amorphous SiO2-Bi2O3-Ga2O3 (molar ratio 76.5:19.1:4.3) | ML-r²SCAN+rVV10 (remark: a learned potential made the glass) | energy of formation ΔEf: -2.5 eV/atom
Fe2Ge7Rh2Si2 (#44) | ML-hybrid DFT (HSE06) | predicted E_gap: 0.0 eV